Estimates, from a fitted model

Columns: ML-estimated Debye characteristic temperature [K]; ML-estimated modulus of compression [gigapascals]; ML-estimated formation enthalpy [eV/at.]
AuMoO4 is 253 77 -1.26
Zr3GeC2 is 560 177 -1.02
Li3Zn2PO6 is 509 82 -2.37
CsBr2 (space group Pnna) is 101 9.7 -1.42
LaAl2Si2 is 375 79 -0.51
LaCu0.248Ag0.152Te2 is 206 50.1 -1.39
Ta3Ir4 is 290 298 -0.62
Hf3GeC2 is 445 201 -1.00
HfAl0.94Ga0.06Ge is 344 117 -0.57
Ba2YCu2.82Zn0.18O6.85 is 397 111 -2.17
DyCd (space group Pm-3m) is 211 61 -0.40
Gd3Zn5O12 is 400 137 -2.39
Co0.79Ir0.21 is 389 211 -0.01
CaMoSi2 is 441 107 -0.47
Ti2PtGe3 is 354 149 -0.64
Ce0.2Pr0.8 is 142 28.2 -0.06